# Values estimated by a neural network for known or invented materials

At the ML-r2SCAN with HSE06 band edges level, V on Bi's site in SrBi6O4(PO4)4 (P-1) (remark: further charges may be stable) shows a (−/0) level relative to the valence band maximum of 3.62 eV.
According to ML-HSE06, a Tl vacancy defect (Vac_Tl) in GaZnTlSe₃ (Cm) (remark: further charges may be stable) has a (−/0) level relative to the valence band maximum of 0.05 eV.
At the ML-HSE06 level, a Sc-for-Zr substitution (Sc_Zr) in Ti₂ZrPb₃O₉ (Pmm2) (remark: further charges may be stable) shows a (−/0) level relative to the valence band maximum of 0.08 eV.
According to ML-r2SCAN+rVV10 with HSE06 band edges, an Ag antisite on the Ba site (Ag_Ba) in AgBaSeF (P4/nmm) (remark: further charges may be stable) has a (−/0) level relative to the valence band maximum of 0.09 eV.
According to ML-DD-RSH-CAM, Se on Sn's site in Ba3Cr2SnSe8 (I-42d) (remark: further charges may be stable) has a (−/0) level relative to the valence band maximum of 1.30 eV.
According to ML-HSE06, a Nb-for-Mo substitution (Nb_Mo) in P-phase copper(I) tetrathiomolybdate (remark: further charges may be stable) has a (−/0) level relative to the valence band maximum of 0.48 eV.
At the ML-r2SCAN with HSE06 band edges level, a Ga-for-Zr substitution (Ga_Zr) in zircon-type ZrSiO₄ (remark: further charges may be stable) shows a (−/0) level relative to the valence band maximum of 1.07 eV.
At the ML-r2SCAN with HSE06 band edges level, a F-for-O substitution (F_O) in CuSeO₄ (copper selenate) (C2/c) (remark: further charges may be stable) shows a (−/0) level relative to the valence band maximum of 2.18 eV.
At the ML-DD-RSH-CAM level, an As vacancy defect (Vac_As) in CdGeAs₂ (cadmium germanium arsenide) (I4̄2d) (remark: further charges may be stable) shows a (−/0) level relative to the valence band maximum of 0.22 eV.
According to ML-DD-RSH-CAM, a Se antisite on the Mo site (Se_Mo) in Mo₂SeO₃ (P3m1) (remark: further charges may be stable) has a (−/0) level relative to the valence band maximum of 1.03 eV.
At the ML-r2SCAN with HSE06 band edges level, a Sb-for-Se substitution (Sb_Se) in RhPSe (P2₁3) (remark: further charges may be stable) shows a (−/0) level relative to the valence band maximum of 0.02 eV.
According to ML-HSE06, a Fe-for-Zr substitution (Fe_Zr) in ZrSr₃Si₂O₉ (P2₁/c) (remark: further charges may be stable) has a (−/0) level relative to the valence band maximum of 1.28 eV.